# ML estimates (not first-principles results)

Pd(100) [Fm-3m]/CaSe(100) [Fm-3m] by ML-r2SCAN+rVV10 with HSE06 band edges (remark: this method failed a lab check) → n-type Schottky barrier 1.14 eV
HfB2(10-11) [P6/mmm]/MgV2O6(001) [C2/m] by ML-r2SCAN+rVV10 with HSE06 band edges (remark: this method failed a lab check) → n-type Schottky barrier 0.59 eV
TaB2(0001) [P6/mmm]/Ba2ZnN2(110) [I4/mmm], fit 4 by ML-r2SCAN+rVV10 with HSE06 band edges (remark: this method failed a lab check) → n-type Schottky barrier 0.08 eV
AuZn(110) [Pm-3m]/BiVO4(010) [C2/c] by ML-r2SCAN+rVV10 with HSE06 band edges (remark: this method failed a lab check) → n-type Schottky barrier 0.31 eV
Pt3Si(10-1) [C2/m]/Li3TaO4(001) [C2/c] by ML-r2SCAN+rVV10 with HSE06 band edges (remark: this method failed a lab check) → n-type Schottky barrier 2.64 eV
HoMg(100) [Pm-3m]/ZrGeO4(001) [I4_1/a] by ML-r2SCAN+rVV10 with HSE06 band edges (remark: this method failed a lab check; 4f levels left out) → n-type Schottky barrier 0.92 eV
I41/amd YSi2(001) on I4/mmm Li2CN2(101) by ML-r2SCAN+rVV10 with HSE06 band edges (remark: this method failed a lab check) → n-type Schottky barrier 2.50 eV
Li(110) [Im-3m]/TiO2(101) [I4_1/amd] by ML-r2SCAN+rVV10 with HSE06 band edges (remark: this method failed a lab check) → n-type Schottky barrier 0.02 eV
Al(110) [Fm-3m]/Cu2GeSe3(010) [Cc] by ML-r2SCAN+rVV10 with HSE06 band edges (remark: this method failed a lab check) → n-type Schottky barrier 0.04 eV
MoSi2(101) [I4/mmm]/MgTiO3(0001) [R-3] by ML-r2SCAN+rVV10 with HSE06 band edges (remark: this method failed a lab check) → n-type Schottky barrier 1.82 eV
TaB2(10-12) [P6/mmm]/NiO(100) [Fm-3m] by ML-r2SCAN+rVV10 with HSE06 band edges (remark: this method failed a lab check) → n-type Schottky barrier 2.31 eV
YB2(11-20) [P6/mmm]/CoO(100) [Fm-3m] by ML-r2SCAN+rVV10 with HSE06 band edges (remark: this method failed a lab check) → n-type Schottky barrier 1.90 eV
NbN(10-10) [P-6m2]/LiOH(001) [P4/nmm] by ML-r2SCAN+rVV10 with HSE06 band edges (remark: this method failed a lab check) → n-type Schottky barrier 4.73 eV
Fe(110) [Im-3m]/AlGaN2(010) [Pmc2_1] [wurtzite (10-10)] by ML-r2SCAN+rVV10 with HSE06 band edges (remark: this method failed a lab check) → n-type Schottky barrier 1.94 eV
Fm-3m Au(110) on R-3m LiInSe2(01-12), fit 3 by ML-r2SCAN+rVV10 with HSE06 band edges (remark: this method failed a lab check) → n-type Schottky barrier 0.24 eV
Er(10-11) [P6_3/mmc]/Rb2Se3(110) [Cmc2_1] by ML-r2SCAN+rVV10 with HSE06 band edges (remark: this method failed a lab check; 4f levels left out) → n-type Schottky barrier 0.65 eV
TaC(100) [Fm-3m]/Sr4As2O(101) [I4/mmm], fit 3 by ML-r2SCAN+rVV10 with HSE06 band edges (remark: this method failed a lab check) → n-type Schottky barrier 0.71 eV
TiN(100) [Fm-3m]/La3TaO7(001) [Cmcm], fit 2 by ML-r2SCAN+rVV10 with HSE06 band edges (remark: this method failed a lab check) → n-type Schottky barrier 1.17 eV
NdB6(111) [Pm-3m]/ScAlO3(110) [Pnma] by ML-r2SCAN+rVV10 with HSE06 band edges (remark: this method failed a lab check; 4f levels left out) → n-type Schottky barrier 2.23 eV
TaN(100) [Fm-3m]/CaZn2P2(0001) [P-3m1] by ML-r2SCAN+rVV10 with HSE06 band edges (remark: this method failed a lab check) → n-type Schottky barrier 0.57 eV
Tm(0001) [P6_3/mmc]/Al5C3N(0001) [P6_3/mmc] by ML-r2SCAN+rVV10 with HSE06 band edges (remark: this method failed a lab check; 4f levels left out) → n-type Schottky barrier 0.40 eV
Cu3Sn(100) [Pmmn]/RbCl(100) [Fm-3m] by ML-r2SCAN+rVV10 with HSE06 band edges (remark: this method failed a lab check) → n-type Schottky barrier 2.97 eV
CoSi(111) [P2_13]/NdPO4(010) [P2_1/c] by ML-r2SCAN+rVV10 with HSE06 band edges (remark: this method failed a lab check; 4f levels left out) → n-type Schottky barrier 3.22 eV
Mo3Ge(100) [Pm-3n]/PbSe(100) [Fm-3m] by ML-r2SCAN+rVV10 with HSE06 band edges (remark: this method failed a lab check) → n-type Schottky barrier -0.12 eV
Cu2SnTe3(010) [Imm2]/GeTe(110) [Fm-3m] by ML-r2SCAN+rVV10 with HSE06 band edges (remark: this method failed a lab check) → n-type Schottky barrier 0.38 eV
Fm-3m Ag(111) on F-43m NbFeSb(110) by ML-r2SCAN+rVV10 with HSE06 band edges (remark: this method failed a lab check) → n-type Schottky barrier 0.65 eV
TaC(100) [Fm-3m]/BaI2(100) [Pnma] by ML-r2SCAN+rVV10 with HSE06 band edges (remark: this method failed a lab check) → n-type Schottky barrier 0.71 eV
Ti5Si3(10-10) [P6_3/mcm]/Ge2Sb2Te5(0001) [P-3m1] by ML-r2SCAN+rVV10 with HSE06 band edges (remark: this method failed a lab check) → n-type Schottky barrier 0.02 eV
P63/mcm Hf5Al3N(10-10) on P4mm PbTiO3(100) by ML-r2SCAN+rVV10 with HSE06 band edges (remark: this method failed a lab check) → n-type Schottky barrier 0.18 eV
Fd-3m LaRu2(110) on Pnma GeSe(100) by ML-r2SCAN+rVV10 with HSE06 band edges (remark: this method failed a lab check) → n-type Schottky barrier 0.50 eV
BaMoO3(100) [Pm-3m]/As2S3(010) [P2_1/c] by ML-r2SCAN+rVV10 with HSE06 band edges (remark: this method failed a lab check) → n-type Schottky barrier 0.99 eV
Cu6Sn5(001) [C2/c]/Bi2TeO6(010) [Cmce] by ML-r2SCAN+rVV10 with HSE06 band edges (remark: this method failed a lab check) → n-type Schottky barrier 0.35 eV